Surrogate-model predictions

With ML-estimated HSE06, we obtain for Cr atom at an interstitial site in charge state +2 in rock-salt MgO a long-range migration barrier of 0.74 eV. Calculations on the interstitial Be atom in the +2 charge state in LiTaO3 in R3c (rhombohedral) with ML-HSE06 yield a hopping barrier for long-range diffusion of 1.04 eV. With ML-estimated r2SCAN, we obtain for Cu_C–V_C pair, q = -1 in C (diamond-cubic) a migration barrier of 7.97 eV. Calculations on argon migration by the interstitial mechanism in HfSiO4 in I41/amd (zircon-type, charge 0) with surrogate r2SCAN yield a migration barrier of 0.23 eV.